Surrogate-model predictions

Q: What does surrogate HSE06 give for the Ni-Ni pair (Ni_i–Ni_i) in ferroelectric orthorhombic HfO2 (remark: shallow levels aren't counted)?
A: The transition level ε(2-/4-) measured from the VBM is 5.65 eV.

Task: estimate the ML-HSE06 result for the vacancy-Sn pair (V_Si–Sn_Si) in beta-Si3N4 (remark: shallow levels aren't counted).
Answer: transition level ε(1-/2-) measured from the VBM 1.76 eV

Task: estimate the surrogate HSE06 result for the Ti-Sr pair (Ti_La–Sr_La) in hexagonal La2O3 (remark: shallow levels aren't counted).
Answer: transition level ε(1-/2-) measured from the VBM 4.55 eV

Q: What does ML-predicted HSE06 give for the Te-Ge pair (Te_O–Ge_Zr) in monoclinic ZrO2 (remark: shallow levels aren't counted)?
A: The transition level ε(4+/2+) measured from the VBM is 1.26 eV.

Q: What does ML-estimated HSE06 give for the Na-Zr pair (Na_i–Zr_Ga) in GaAs (remark: shallow levels aren't counted)?
A: The transition level ε(2+/0) measured from the VBM is 1.22 eV.

Task: estimate the ML-HSE06 result for N on Si's site next to Zn on Si's site in 4H-SiC [P63mc] (remark: shallow levels aren't counted).
Answer: transition level ε(1-/2-) measured from the VBM 2.97 eV

Q: What does ML-HSE06 give for Ca on Si's site next to Nb on Si's site in alpha-quartz SiO2 [P3221] (remark: shallow levels aren't counted)?
A: The transition level ε(0/1-) measured from the VBM is 2.49 eV.